| Formula | Symmetry | Case | Functional | Remark | Result |
|---|---|---|---|---|---|
| Cs1 S2 Tb1 | P6_3/mmc, No. 194 | H interstitial (H_i) | an ML model of the study of a defect (r2SCAN+rVV10, against HSE06's band edges) | further charges may be stable | defect's formation energy in mid-gap, under the growth that favours it 1.49 eV |
| C21H24O11 | P1, No. 1 | - | ML-r2SCAN+rVV10 | - | hole mass 13.3 m_e |
| amorphous Al12.6Sr10Ta9.7Si4.8O62.8 | - | - | an ML model of a learned potential | - | density 4.76 g/cm³ |
| Ru2 Ti1 | P-3m1, No. 164 | Ru diffusion via vacancies, path: the easiest | ML-r2SCAN on a learned potential's paths | - | migration barrier 1.64 eV |
| Hg0.5Cd0.3125Mg0.1875Se/ZnTe heterojunction, coherently strained to (110)-oriented ZnTe | - | - | ML-HSE06 + spin-orbit coupling | this method failed a lab check | electron barrier from the first layer into the second 1.68 eV |
| Cd3 Se1 Te2 | Cc, No. 9 | substitutional N on the Se site (NSe) | ML-r2SCAN+rVV10 with HSE06 band edges | further charges may be stable | transition level above valence band (0/-1) 0.03 eV |
| amorphous HZO (Hf:Zr = 95:5) | - | - | ML-r2SCAN with HSE06's shift | a learned potential made the glass; this method failed a lab check | predicted Tauc gap 5.41 eV |
| Fe2 Sc3 Si3 | Cmcm, No. 63 | migration of the Sc interstitial, path: the easiest | ML-r2SCAN on a learned potential's paths | - | migration barrier 0.77 eV |
| amorphous Si61Al24Sr15 oxynitride with 10% N | - | - | ML-HSE06 | a learned potential made the glass | predicted gap with tail states 4.84 eV |
| Al4 B2 Fe1 Mo2 | Pmmn, No. 59 | - | ML-r2SCAN | - | shear modulus 134 GPa |
| LaScO3/NaNbO3 heterojunction, coherently strained to (001)-oriented YGa0.25Lu0.75O3 | - | - | an ML model of a dielectric-dependent hybrid + spin-orbit coupling | this method failed a lab check | electron barrier from the first layer into the second -2.94 eV |
| crystalline W3Zn in contact with a-ZrO2 | - | - | ML-r2SCAN | a learned potential made the glass; this method failed a lab check | effective work function 3.94 eV |
| Ba3Cu in contact with a-ZrO2 | - | - | ML-r2SCAN | a learned potential made the glass | unrelaxed work of separation 2.82 J/m² |
| VCoIrZn | F-43m | - | ML-r2SCAN | - | shear modulus 83 GPa |
| CdSe/ZnS heterojunction, coherently strained to (001)-oriented ZnTe | - | - | ML-HSE06 + spin-orbit coupling | this method failed a lab check | electron barrier from the first layer into the second 0.62 eV |
| amorphous Mg47Ni28La25 oxide | - | - | ML-r2SCAN with HSE06's shift | a learned potential made the glass; this method failed a lab check | predicted Tauc gap 4.21 eV |